To the reader: each result here is what a machine-learned model estimates the named functional would give, not a calculation or measurement. Some random noise has been added.

Within the ML-HSE06 approximation, the pair stabilization energy (energy saved by combining two neutral defects into a neutral complex) for a pair of adjacent defects in SiGe (F-43m) comprising one Nb atom in place of a host Si atom and Hf occupying one Ge site takes the value 2.6 eV.
The work of separation for TiN(001) (rock salt structure) covered first with 0.33 ML of H and then with Pd(001) (remark: this method has passed no lab check, and failed one on pairs that react), according to ML-r2SCAN+rVV10, is 2.48 J/m².
With the ML-HSE06 functional, the trapping energy (energy released when the neutral cluster binds one more neutral interstitial) for an interstitial B atom held at a dopant-vacancy complex of composition In2V in Si (Fd-3m) works out to about 4.93 eV.
With ML-HSE06, the total cluster binding energy for the dopant-decorated vacancy SeP3V in Ge (Fd-3m) (remark: all defects neutral) is about 6.65 eV.
ML-r2SCAN | Al at an interstitial site at the interface that Ge(001) forms with Zn (remark: an idealized interface) | interface segregation energy (lowest-energy interface site minus semiconductor bulk site) | -2.50 eV
Note on the complex formed when interstitial Hf joins the vacancy-centred NV cluster in silicon (remark: all defects neutral): incremental interstitial binding energy with ML-HSE06 is 4.68 eV.
For a system consisting of substitutional N on the O site and C on the O sublattice in adjacent positions in the wurtzite BeO lattice, the ML-HSE06 pair binding energy (neutral charge states, negative if unbound) is about 2.5 eV.
According to ML-r2SCAN, the segregation energy (dopant energy at the best interface site minus that inside the semiconductor) for an interstitial Cu atom in the interfacial region of RuB2/Ge(001) (remark: an idealized interface) equals -1.9 eV.
Next is the nearest-neighbour configuration of Sr on a host lattice site and the Ag_Si substitutional defect in silicon, where ML-HSE06 puts the binding energy (drop in energy from two distant neutral defects to one neutral pair) at about 1.72 eV.
Evaluating the solute segregation energy (energy with the dopant at its preferred interface site less that with it in the semiconductor) for a single Cr interstitial at the buried interface of NiSi2-covered Ge(111) (remark: an idealized interface) with ML-r2SCAN gives about -3.7 eV.
This section concerns an interstitial Ag atom adjacent to the Ta interstitial in SiGe, whose neutral-pair binding energy in ML-HSE06 is 0.8 eV.
When the Ag(111)/Co2Si-type Ni2Si(210) junction incorporating Mg at a dose of 2.4e14 cm^-2 (remark: this method has passed no lab check, and failed one on pairs that react) is treated with ML-r2SCAN+rVV10, the relaxed work of separation (cost per unit area of detaching the film, with the impurity on the more favourable face) is 1.99 J/m2.
